Estimated by a model fitted to DFT

## monoclinic HfO2, Cd incorporated on the Hf sublattice next to Ba incorporated on the Hf sublattice (CdHf–BaHf)
estimated HSE06 results
remark: shallow levels aren't counted
transition level above valence band (-1/-2): 1.16 eV